amorphous Fe57W21Y17B5
functional: ML-r2SCAN
remark: a learned potential made the glass; the modulus is about 15% above a fully relaxed glass's
Young modulus: 101 GPa

Mo$_2$B in contact with β-Ga$_2$O$_3$ (-201)
functional: ML-r2SCAN with HSE06 band edges
remark: this method failed a lab check
E$_c$ − E$_F$ at the interface: 0.06 eV

B-terminated W$_2$B (001) (CuAl2 type) with a Pt (001) overlayer
functional: ML-r2SCAN+rVV10
remark: this method failed a lab check
ideal work of separation: 4.84 J/m^2

amorphous Ge$_{0.12}$Si$_{0.13}$Sb$_{0.13}$Se$_{0.62}$
functional: ML-r2SCAN+D3
remark: a learned potential made the glass
estimated bandgap without tail states: 1.87 eV

amorphous Co$_{0.34}$Si$_{0.66}$
functional: ML-r2SCAN
remark: a learned potential made the glass
density (d): 5.28 g/cm³

Cu$_2$WO$_4$ (P-1), H dopant on an O site
functional: ML-HSE06
remark: further charges may be stable
E(+/0) - E$_{VBM}$: 1.09 eV

InGa$_2$P$_3$ (Cc)
functional: ML-HSE06
estimated VBM–CBM gap: 2.12 eV

Au$_4$InP$_{10}$ (R3m)
functional: ML-r2SCAN
unscreened plasma frequency: 2.21 eV

CdAsSe$_3$ homobilayer
functional: ML-r2SCAN+rVV10
remark: this method failed a lab check
W$_{sep}$: 0.266 J/m^2

MgGeAs$_2$ (I-42d), Al dopant on a Mg site, defect formation energy minimized over growth conditions
functional: ML-r2SCAN with HSE06 band edges
remark: further charges may be stable
midgap formation energy: 0.46 eV

Ta$_7$Nb$_{12}$C$_{20}$ (P-6m2), (0001) face
functional: ML-PBEsol
WF: 5.23 eV

CuS on GaSb(001)
functional: ML-r2SCAN with HSE06 band edges
remark: this method failed a lab check
E$_c$ − E$_F$ at the interface: 0.40 eV

Ta (110) deposited on BaWO$_4$ (001)
functional: ML-r2SCAN+rVV10
remark: this method failed a lab check
ideal work of separation: 1.63 J/m^2

NaAlSiO4 (P21/c), (011) surface, from the bulk band edges
functional: ML-r2SCAN
valence band maximum below the vacuum level: 7.38 eV

P(O$_2$)I (C2/m)
functional: ML-HSE06
estimated VBM–CBM gap: 3.88 eV

amorphous Sn$_{0.08}$Si$_{0.62}$S$_{0.3}$
functional: ML-r2SCAN with HSE06's shift
remark: a learned potential made the glass; this method failed a lab check
estimated E$_{Tauc}$: 1.35 eV

Cu$_4$ZnO$_3$ (P2$_1$/c)
functional: ML-r2SCAN
remark: without LO-TO splitting
highest Γ-point phonon frequency: 658 cm^-1

Cr$_2$VMo$_2$O$_{12}$ (Pbcn)
functional: ML-HSE06
estimated VBM–CBM gap: 1.27 eV

junction between Si$_{1-x}$Ge$_x$ (x = 0.46875) and Ge$_{1-x}$Sn$_x$ (x = 0.0625) (substrate: In$_{0.125}$Ga$_{0.875}$As(110))
functional: ML-HSE06 + SOC
remark: this method failed a lab check
valence-band offset (Si$_{0.53125}$Ge$_{0.46875}$ minus Ge$_{0.9375}$Sn$_{0.0625}$): -0.37 eV

RaSi (P212121), (001) surface
functional: ML-RPBE
DFT-RPBE adsorption energy E$_{ads}$ of H: -0.27 eV

Cs3AuO (Pnma)
functional: ML-r2SCAN
CBM effective mass: 0.59 m₀

LuYS3 (Cmcm)
functional: ML-r2SCAN+rVV10
CBM effective mass: 0.53 m₀

Te20H16Cl2O4S2 (P-1)
functional: ML-r2SCAN+rVV10
hole effective mass: 1.36 m₀

Eu$_2$SiO$_4$ (P2$_1$/m)
functional: ML-r2SCAN
CBM effective mass: 0.51 m₀